Calculated results with some random noise added

Crystal; System; Theory; Binding energy (positive if they attract) (Au_Si(-1) + Fe_i(+1) → Au_Si–Fe_i(0)) [eV]
diamond cubic Si; defect pair of a substitutional Au dopant and a Fe interstitial (Au_Si–Feᵢ); approximate HSE06; 1.22